Note: every value here is a machine-learned estimate of the named method's result; none was calculated or measured. Some random noise has been added.

[ML-r2SCAN meta-GGA] The best-site segregation energy (interface minus semiconductor interior) for an interface between CaSi (CrB type) and Si (110) containing substitutional indium (remark: an idealized interface) is -0.37 eV.
The ML-HSE06 hybrid DFT prediction for the neutral-interstitial binding energy of a vacancy decorated with three Sn on adjacent substitutional sites in Ge with interstitial hafnium attached is 2.6 eV.
The entry for vanadium substituting for In neighboring Ag substituting for In in InGaZnO4 (No. 10, modeled as an ordered alloy) records the ML-HSE06 hybrid DFT association energy (neutral defects, > 0 is attractive) as about 3.2 eV.
[ML-r²SCAN+rVV10] The relaxed separation energy per unit area for Ag (001) on TiSi2 (111) (C49 structure) with boron at a dose of 6.8e14 cm^-2 trapped beneath the film (remark: this method has passed no lab check, and failed one on pairs that react) is 1.8 J/m^2.
The short answer is that the ML-HSE06 hybrid DFT binding energy (positive if they attract) (between neutral defects) for Pt on Zr's site next to interstitial Ti in monoclinic ZrO2 (P21/c) is 6.4 eV.
With exchange and correlation described by ML-HSE06 hybrid DFT, the binding energy E_b for neutral defects (energy cost of separating the pair) for Sn on Ge's site next to interstitial Cr in zinc-blende SiGe (F-43m, an ordered alloy) is about 0.40 eV.
For an extra tungsten atom between lattice sites attached to the vacancy-centred SeV cluster in diamond-cubic Ge (Fd-3m), ML-HSE06 hybrid DFT gives the capture energy (drop in energy on adding one neutral interstitial to the neutral cluster) as 2.6 eV.
Within the ML-HSE06 hybrid DFT approximation, the total binding energy (neutral cluster relative to all its separate neutral parts, positive if bound) for the vacancy-dopant cluster InAlV in diamond-cubic germanium takes the value 1.31 eV.
Modelling Fe3Si on Si (111) with one sodium atom in an interstitial position at the interface (remark: an idealized interface) with ML-r2SCAN meta-GGA, one finds that the best-site segregation energy is -1.9 eV.
For a system consisting of a Ba dopant on a Ga site next to a Sb dopant on a P site in GaP, the ML-HSE06 hybrid DFT binding energy (positive means attraction) for neutral pair from neutral constituents is 0.0 eV.
Evaluating the bulk-to-interface transfer energy (dopant energy at the best interface site minus that in the semiconductor) for the copper interstitial at the interface of TiNi2Ga on SiGe (100) (remark: an idealized interface) with ML-r2SCAN meta-GGA gives -1.3 eV.
The ML-HSE06 hybrid DFT number for the binding energy (positive if they attract) (between neutral defects) of the complex formed by ruthenium at an interstitial site and the germanium vacancy in zinc-blende Si0.5Ge0.5 (ordered alloy phase) is about 3.8 eV.
We consider Ru (0001) on MoO2 (-101) (tugarinovite type) with 11.1 atoms/nm² of fluorine between them (remark: this method has passed no lab check, and failed one on pairs that react), for which the ML-r²SCAN+rVV10 film-substrate work of separation (including relaxation, with the impurity remaining on the surface where it is more stable) is about 1.32 J/m^2.
